# Properties predicted by machine learning (not first-principles results)

## Y₄SeS₅ (space group C2/m, no. 12)
ML-r2SCAN meta-GGA results
predicted VBM–CBM gap: 0.83 eV

## CuIn₆ (space group Fm3̄m, no. 225)
ML-r2SCAN meta-GGA results
bulk elastic modulus: 47.5 GPa